A fitted model's guesses for possibly hypothetical materials (not simulated directly):

orthorhombic ordered Cd$_{0.25}$Mg$_{0.75}$O in Pmn2$_1$
functional: ML-r2SCAN+rVV10
bulk modulus: 125 GPa

tetragonal manganese dioxide (MnO$_2$) in P4$_2$/mnm
functional: ML-r2SCAN+U
remark: without LO-TO splitting
highest Γ-point phonon frequency: 778 1/cm

tetragonal Pt$_4$PdLa$_2$Ge$_3$ in P$\bar{4}$m2
functional: ML-r²SCAN
ħω_p: 3.9 eV

Nb7PdSi8 in P-1, (-111) surface
functional: ML-r²SCAN
E$_{vac}$ − E$_F$: 4.4 eV

hexagonal TaLiNa$_2$Se$_4$ in P$\bar{6}$
functional: ML-r2SCAN+rVV10
effective hole mass: 1.4 m₀

Sn7SiO16 in Immm, interstitial Sn, in the growth that favours it most
functional: ML-r2SCAN with HSE06 band edges
remark: further charges may be stable
formation energy (E$_F$ = E$_g$/2): 0.0 eV

Ta2WSn in P4/nmm, W migration by the interstitial mechanism, path: the easiest
functional: ML-r2SCAN on a learned potential's paths
migration barrier E$_m$: 0.8 eV

triclinic ordered Ga$_{1.5}$Al$_{0.5}$O$_3$ in P$\bar{1}$, manganese substituting for aluminum, at the chemical potential limit most favorable to the defect
functional: ML-r2SCAN with HSE06 band edges
remark: further charges may be stable
formation energy (E$_F$ = E$_g$/2): 0.4 eV